Neural-network predictions for real and hypothetical materials

| Compound | Space group | Method | Mean electron mass [electron masses] |
|---|---|---|---|
| orthorhombic ordered Al$_{0.5}$Ga$_{0.5}$PSe$_2$O$_2$ | #35 | ML-r2SCAN+rVV10 | 0.93 |